Surrogate-model predictions

| Crystal | Symmetry | System | Functional | Remark | Result |
|---|---|---|---|---|---|
| monoclinic HfO2 | - | tantalum-on-hafnium substitution next to a titanium-on-hafnium substitution | surrogate HSE06 | shallow levels aren't counted | transition level above valence band (+1/0) 3.48 eV |
| monoclinic Ga2O3 | - | arsenic-on-gallium substitution next to a silicon-on-gallium substitution | ML-predicted HSE06 | shallow levels aren't counted | transition level above valence band (+3/+1) 2.55 eV |
| α-Al2O3 | #167 | fluorine-on-oxygen substitution next to nickel in an interstitial position | ML-predicted HSE06 | shallow levels aren't counted | transition level above valence band (-2/-3) 8.05 eV |